ML-r2SCAN+U gives MoMnScF8 [Cccm] (remark: without LO-TO splitting) a highest optical phonon frequency at Γ of 608 cm^-1.
ML-r2SCAN meta-GGA predicts that Cu2TaSrAs3 [P21/c] (remark: without LO-TO splitting) has a highest optical phonon frequency at Γ of 257 cm^-1.
ML-r2SCAN+rVV10 predicts that C8H8N2OS [P-1] (remark: without LO-TO splitting) has a highest optical phonon frequency at Γ of 3250 cm^-1.
ML-r2SCAN meta-GGA gives Sr2Ca20Mg6Pt3 [P-43m] (remark: without LO-TO splitting) a highest optical phonon frequency at Γ of 232 cm^-1.
ML-r2SCAN meta-GGA predicts that RaGe4O9 [P-6c2] (remark: without LO-TO splitting) has a highest optical phonon frequency at Γ of 937 cm^-1.
ML-r2SCAN+rVV10 gives Al4Bi2S9 [P21/m] (remark: without LO-TO splitting) a highest optical phonon frequency at Γ of 517 cm^-1.
ML-r2SCAN meta-GGA gives Sm2As4O9 [P-1] (remark: without LO-TO splitting) a highest optical phonon frequency at Γ of 859 cm^-1.
ML-r2SCAN meta-GGA gives Ag3Ti6Ta18S43 [P63/m] (remark: without LO-TO splitting) a highest optical phonon frequency at Γ of 416 cm^-1.
ML-r2SCAN+rVV10 gives Ga2Ba3Se6 [P-31m] (remark: without LO-TO splitting) a highest optical phonon frequency at Γ of 294 cm^-1.
ML-r2SCAN+rVV10 gives Ta3WTe2S6 [P-6m2] (remark: without LO-TO splitting) a highest optical phonon frequency at Γ of 400 cm^-1.
ML-r2SCAN meta-GGA predicts that MoSc2Cd3O9 [P-3m1] (remark: without LO-TO splitting) has a highest optical phonon frequency at Γ of 818 cm^-1.
ML-r2SCAN+rVV10 predicts that defect chalcopyrite In2ZnTe4 (remark: without LO-TO splitting) has a highest optical phonon frequency at Γ of 185 cm^-1.
ML-r2SCAN meta-GGA gives AlGa2RbF8 [Cmme] (remark: without LO-TO splitting) a highest optical phonon frequency at Γ of 686 cm^-1.
ML-r2SCAN+U predicts that LiSrYbAlSbSe2 [R-3m] (remark: without LO-TO splitting) has a highest optical phonon frequency at Γ of 384 cm^-1.
ML-r2SCAN+U gives CoCa2O4Br [Pbcm] (remark: without LO-TO splitting) a highest optical phonon frequency at Γ of 801 cm^-1.
ML-r2SCAN meta-GGA predicts that TbSF [P4/nmm] (remark: without LO-TO splitting) has a highest optical phonon frequency at Γ of 372 cm^-1.
ML-r2SCAN meta-GGA gives GaIrNb [Pnma] (remark: without LO-TO splitting) a highest optical phonon frequency at Γ of 258 cm^-1.
ML-r2SCAN+U predicts that ZnGe2O4 [I41/a] (remark: without LO-TO splitting) has a highest optical phonon frequency at Γ of 759 cm^-1.
ML-r2SCAN+U predicts that PuV2O10P2 [C2/m] (remark: without LO-TO splitting) has a highest optical phonon frequency at Γ of 1112 cm^-1.
ML-PBE0 gives Zn2CdO3 [Cmc21] (remark: without LO-TO splitting) a highest optical phonon frequency at Γ of 545 cm^-1.
ML-r2SCAN meta-GGA predicts that Na6Tl6SnCO16 [R3m] (remark: without LO-TO splitting) has a highest optical phonon frequency at Γ of 972 cm^-1.
ML-r2SCAN meta-GGA predicts that LiUO2(NO3)3 [C2/c] (remark: without LO-TO splitting) has a highest optical phonon frequency at Γ of 1614 cm^-1.
ML-r2SCAN+rVV10 gives Ba4SeS3 [Cmmm] (remark: without LO-TO splitting) a highest optical phonon frequency at Γ of 208 cm^-1.
ML-r2SCAN meta-GGA gives PtRb2H4 [P63cm] (remark: without LO-TO splitting) a highest optical phonon frequency at Γ of 2133 cm^-1.
ML-r2SCAN+U gives TiFe2F8 [C2/m] (remark: without LO-TO splitting) a highest optical phonon frequency at Γ of 623 cm^-1.
ML-r2SCAN+U+rVV10 gives Pt2Mo2SnCuF16 [C2/c] (remark: without LO-TO splitting) a highest optical phonon frequency at Γ of 627 cm^-1.
ML-r2SCAN+U gives Y2Os2O7 [I41/a] (remark: without LO-TO splitting) a highest optical phonon frequency at Γ of 732 cm^-1.
ML-r2SCAN meta-GGA predicts that SnAlGe [P-62m] (remark: without LO-TO splitting) has a highest optical phonon frequency at Γ of 306 cm^-1.
ML-r2SCANh predicts that SrO2 [I4/mmm] (remark: without LO-TO splitting) has a highest optical phonon frequency at Γ of 949 cm^-1.
ML-r2SCAN0 predicts that Ca2Ge3O8 [C2/m] (remark: without LO-TO splitting) has a highest optical phonon frequency at Γ of 759 cm^-1.
ML-r2SCAN+rVV10 predicts that TlKS2Cl3 [I4/mmm] (remark: without LO-TO splitting) has a highest optical phonon frequency at Γ of 526 cm^-1.
ML-r2SCAN+rVV10 predicts that ZnCs3Br5 [Pnma] (remark: without LO-TO splitting) has a highest optical phonon frequency at Γ of 226 cm^-1.